Neither calculated nor measured, every value below is a machine-learned model's estimate of what the named method would find. Some random noise has been added.

We consider an interface between Eu and Si(001) containing Te at a site normally held by Si (remark: an idealized interface), for which the surrogate r2SCAN segregation energy per atom (most stable interface position minus a position inside the semiconductor) is about -5.0 eV.
Our surrogate r2SCAN estimate of the segregation energy (minimum dopant energy over interface sites minus its energy within the semiconductor) for interstitial Ru at the interface of Hf3Rh5 (relaxed from COD 1523697) on Ge(001) (remark: an idealized interface) is about -2.6 eV.
For the best-site segregation energy (interface minus semiconductor interior) for the Bi-on-Ge substitution located at the Ge(001)/Y3Si5 (AlB2 type with ordered vacancies) boundary (remark: an idealized interface), the surrogate r2SCAN value is -1.8 eV.
We report the surrogate r2SCAN solute segregation energy (energy with the dopant at its preferred interface site less that with it in the semiconductor) for substitutional Ge on the Si site sitting between the Bi (arsenic type) film and the Si(001) surface (remark: an idealized interface) as -0.14 eV.
Method: surrogate r2SCAN; property: best-site segregation energy (interface minus semiconductor interior); structure: interstitial Ru sitting between the VSi2 film and the Ge(110) surface (remark: an idealized interface); value: about -3.2 eV.
Question: For substitutional Ga at the buried interface of Na (bcc)-covered SiGe(110) (remark: an idealized interface), what is the dopant segregation energy in surrogate r2SCAN? Answer: -0.6 eV.
System: interstitial Co in the interfacial region of Yb (fcc)/Ge(110) (remark: an idealized interface); functional: surrogate r2SCAN; dopant segregation energy (best interface site relative to the semiconductor interior, negative if the interface is preferred): -1.4 eV.
According to surrogate r2SCAN, the best-site segregation energy for the Sb_Si substitutional defect where YPt2 meets Si(001) (remark: an idealized interface) equals -0.9 eV.
In surrogate r2SCAN, the segregation energy (energy change on moving the dopant from inside the semiconductor to its most stable interface site) associated with a substitutional B atom at the interface of Si(111) with an overlayer of TiNi2Ga (remark: an idealized interface) is about -0.4 eV.
In this work, the best-site segregation energy (interface minus semiconductor interior) for the Pd interstitial at the boundary between Si(001) and a film of TiAl2 (remark: an idealized interface) at the surrogate r2SCAN level is -1.7 eV.
As for the Ta_i defect at the interface that Si(111) forms with K (bcc) (remark: an idealized interface), the bulk-to-interface segregation energy with surrogate r2SCAN comes out at -1.24 eV.
In surrogate r2SCAN, the minimum segregation energy (interface minus semiconductor interior, at the most favourable site) associated with an interstitial H atom at the interface between amorphous Al2O3 and Si(001) (remark: an idealized interface; a learned potential made the glass) is -0.99 eV.
For the amorphous Al0.7Ca0.3O1.35/SiGe3(001) heterointerface hosting an interstitial Au atom (remark: an idealized interface; a learned potential made the glass), the surrogate r2SCAN dopant segregation energy (positive if the dopant prefers the semiconductor interior to every interface site) is -1.5 eV.
The surrogate r2SCAN functional places the dopant segregation energy (best interface site relative to the semiconductor interior, negative if the interface is preferred) for Bi on the Si sublattice located at the SiGe(001)/Au (fcc) boundary (remark: an idealized interface) at -1.2 eV.
When a single Co interstitial at the interface of Si(111) with an overlayer of CrGe (remark: an idealized interface) is treated with surrogate r2SCAN, the dopant segregation energy (positive if the dopant prefers the semiconductor interior to every interface site) is -1.8 eV.
If surrogate r2SCAN is used for N at an interstitial site at the buried interface of TiAl-covered Si(001) (remark: an idealized interface), the resulting bulk-to-interface transfer energy (dopant energy at the best interface site minus that in the semiconductor) is -2.2 eV.
For vanadium at an interstitial site at the interface of SiGe(110) with an overlayer of CoSi (remark: an idealized interface), surrogate r2SCAN gives the bulk-to-interface segregation energy as -2.64 eV.
